Values estimated by a neural network for possibly hypothetical materials (not calculations):

[ML-r2SCAN] ruthenium containing dissolved carbon at 800 kelvin: free energy of segregation to grain boundaries = -1.04 eV
[ML-r2SCAN] CaTiO3 (Pm-3m, no. 221), neutral Ca-site vacancy, Ca-rich conditions: formation energy = 8.71 eV